# Estimates from a network trained on simulations (not first-principles results)

HfGe6Se8 (P-3), (10-10) surface
functional: ML-r²SCAN+rVV10
specific surface energy: 0.3 J m⁻²